Formula; Theory; Remark; Work of separation [J/m²]
Pnma CaH2(100) on P-4m2 AlGaAs2(100) [zincblende (110)]; ML-r2SCAN+rVV10; this method failed a lab check; 1.31